Estimated by a model fitted to DFT

| Crystal | Space group | System | Theory | Result |
|---|---|---|---|---|
| rutile SnO2 | P42/mnm | P on Sn's site next to interstitial Cu | ML-estimated HSE06 | complex binding energy for P_Sn• + Cu_i• ⇌ (P_Sn-Cu_i)•• (positive means attraction) 0.29 eV |
| InGaZnO4 | P2/m, no. 10 | O-site I next to In-site Ti, compositionally ordered alloy | estimated HSE06 | complex binding energy for I_O••• + Ti_In• ⇌ (I_O-Ti_In)•••• (positive means attraction) -0.6 eV |
| AlN | - | N-site P next to a H interstitial defect | ML-HSE06 | complex binding energy for P_N× + H_i• ⇌ (P_N-H_i)• (positive means attraction) 0.6 eV |
| C | Fd-3m | Lu on C's site next to N on C's site | estimated HSE06 | complex binding energy for Fermi level at the conduction band minimum (positive means attraction) 2.1 eV |
| alpha-Al2O3 | R-3c | Al on O's site next to interstitial Co | ML-HSE06 | complex binding energy for Fermi level at the valence band maximum (positive means attraction) -3.12 eV |
| diamond-cubic Ge | Fd-3m | Bi on Ge's site next to interstitial O | ML-predicted HSE06 | complex binding energy for Bi_Ge• + O_i× ⇌ (Bi_Ge-O_i)• (positive means attraction) 0.01 eV |
| 4H-SiC | - | Si-site Ti next to Si-site vanadium | surrogate HSE06 | complex binding energy for Ti_Si× + vanadium_Si× ⇌ (Ti_Si-vanadium_Si)× (positive means attraction) 0.21 eV |
| hexagonal La2O3 | - | H interstitial defect next to a Ni interstitial defect | ML-estimated HSE06 | complex binding energy for H_i• + Ni_i• ⇌ (H_i-Ni_i)•• (positive means attraction) 0.03 eV |
| beta-Si3N4 | - | N-site As next to N-site Te | ML-HSE06 | complex binding energy for neutral defects (positive means attraction) 0.5 eV |
| MgO | - | Mg-site Zn next to a vanadium interstitial defect | ML-HSE06 | complex binding energy for Zn_Mg× + vanadium_i••• ⇌ (Zn_Mg-vanadium_i)••• (positive means attraction) 0.48 eV |
| h-BN | P63/mmc | Ca on B's site next to P on N's site | ML-predicted HSE06 | complex binding energy for Ca_B′ + P_N× ⇌ (Ca_B-P_N)′ (positive means attraction) 0.24 eV |
| bixbyite In2O3 | Ia-3 | Nb on In's site next to Zr on In's site | ML-estimated HSE06 | complex binding energy for Nb_In•• + Zr_In• ⇌ (Nb_In-Zr_In)••• (positive means attraction) -0.56 eV |